The following values are all machine-learning estimates of the named functional's results, rather than calculations or measurements. Some random noise has been added.

The ML-predicted HSE06 result for the capture energy (drop in energy on adding one neutral interstitial to the neutral cluster) of a vacancy with three Sn on neighbouring lattice sites in diamond cubic Si (Fd-3m) with an interstitial Cu atom attached is about 2.1 eV.
Question: For a substitutional Te atom located at the Si(110)/Cr3Si boundary (remark: an idealized interface), what is the dopant segregation energy in ML-predicted r2SCAN? Answer: about -1.79 eV.
Here the relaxed interfacial work of separation for Sb(0001) deposited over 2.5 F atoms per square nanometre on CoSi2(110) (fluorite structure) (remark: not checked against measurements) is given by ML-predicted r2SCAN as about 0.6 J/m².
Within the ML-predicted HSE06 approximation, the full dissociation energy (cost of separating the cluster into a vacancy and individual dopants, all neutral) for the dopant-decorated vacancy Ga2Se2V in Ge takes the value 5.79 eV.
For the binding energy (positive if they attract) (between neutral defects) of the Cuᵢ–Taᵢ center in rutile GeO₂ (P4₂/mnm), ML-predicted HSE06 yields 0.05 eV.
For a system consisting of V(110) deposited over Ti at a dose of 1.2e15 cm^-2 on LiTaO3(10-10) (lithium niobate structure) (remark: this method failed a lab check: a work of adhesion's change between two substrates), the ML-predicted r²SCAN+rVV10 relaxed separation energy per unit area is about 2.7 J/m².
Based on ML-predicted r2SCAN, the interfacial segregation energy (energy at the preferred interface site, taking the semiconductor interior as zero) for S on a host lattice site at an interface site in the Nb3Pt/Si(110) stack (remark: an idealized interface) is estimated at -2.7 eV.
Within ML-predicted r2SCAN, the relaxed adhesion energy (work per area to split the interface, minimized over which surface keeps the impurity) for the Sn(100)-on-TaN(001) (rock salt structure) interface carrying an amount of O equivalent to 0.60 ML (remark: not checked against measurements) comes to 0.3 J/m².
